Machine-learning estimates, not calculations

With estimated r²SCAN, we obtain for As interstitial migration in tetragonal O2Zr [P4_2/nmc] (q = +3) a migration barrier of 2.02 eV. Calculations on Pt migration by the interstitial mechanism in ZnS [F-43m] (zinc-blende, charge +2) with ML-predicted HSE yield a migration barrier of 0.98 eV. With surrogate r²SCAN, we obtain for Ta interstitial migration in anatase O2Ti [I4_1/amd] (q = +2) a migration barrier of 1.62 eV. Calculations on Ru interstitial migration in ordered zinc-blende Si0.5Ge0.5 [F-43m] (q = +1) with surrogate HSE yield a migration barrier of 1.02 eV. With ML-predicted r²SCAN, we obtain for diffusion of N-site Y via N vacancies in rock-salt NTi [Fm-3m] a migration barrier of 3.81 eV. With ML-r²SCAN, we obtain for diffusion of O-site P via O vacancies in β-Ga2O3 [C2/m] (q = -1) a migration barrier of 3.78 eV. With surrogate r²SCAN, we obtain for diffusion of Ag-site Lu via Ag vacancies in fcc Ag [Fm-3m] a migration barrier of 0.83 eV. With ML-HSE, we obtain for F interstitial migration in orthorhombic N2OSi2 [Cmc2_1] (q = +1) a migration barrier of 1.73 eV.